Approximate values: calculated results with some random noise added.

Evaluating the upper-bound estimate of the three-dimensional migration energy barrier for La migration by the vacancy mechanism in Al2O3 (C2/m, θ-phase, on Al's site, paired with a vacancy of Al, charge -3) (remark: The r2SCAN search in the smaller supercell gave a path whose top lies 0.3 eV above this path's highest saddle in that same cell) with approximate r²SCAN gives 3.5 eV.
Turning to the interface between TiCr2 and ZnO(0001) (remark: this method failed its lab check), the approximate r2SCAN with HSE06 band edges hole barrier height amounts to 3.54 eV.
With exchange and correlation described by approximate r²SCAN, the ΔE_v (Ge relative to Si) for the Ge/Si(111) heterojunction is about 0.5 eV.
Density functional theory with approximate r²SCAN puts the change in the band offsets of AlN relative to GaN for B substituting for Al or Ga at the AlN/GaN(0001) interface (0.71×10¹⁴ atoms/cm²) at about 0.0 eV.
Checked the approximate HSE06 ΔE (interface interstitial minus main interface site) for Cu as an interstitial at the interface of GaP on Si(001) (1.69×10¹⁴ per cm²) and got about 0.0 eV.
We consider Sn in place of Si at the interface of GaP on Si(001) (1.69×10¹⁴ per cm²), for which the approximate r²SCAN site energy w.r.t. the main interface site (substitutional, bulk-like Si) is about 0.10 eV.
Modelling V_Au-mediated Si_Au diffusion in Au with approximate r²SCAN, one finds that the E_mig for 3D diffusion is about 0.1 eV.
Turning to S on As's site next to Zn on Ga's site in CuAu-I ordered InGaAs2 (P-4m2, an ordered alloy), the approximate r²SCAN binding energy E_b (energy released on pairing) for (S_As–Zn_Ga)⁰ from S_As⁺ + Zn_Ga⁻ amounts to 0.44 eV.
Applied to a Sn–C defect pair (Sn_Si–C_O) in α-quartz SiO2 (P3221), approximate HSE06 gives the metastable E_c − ε(+/0) as 4.70 eV.
If you need the binding energy E_b (energy released on pairing) for neutral defects for a Ni–C defect pair (Ni_i–C_Si) in Si, approximate HSE06 gives 0.21 eV.
Turning to tetragonal Ba4Sb2O(001) covered by orthorhombic Sr3P4(010), the approximate r2SCAN+rVV10 with HSE06 band edges ΔE_c (Sr3P4 relative to Ba4Sb2O) amounts to 0.23 eV.
Density functional theory with approximate r2SCAN+rVV10 with HSE06 band edges puts the ΔE_c (ZrNCl relative to PbI2) for a vertical ZrNCl/PbI2 heterostructure of monolayers at 0.0 eV.
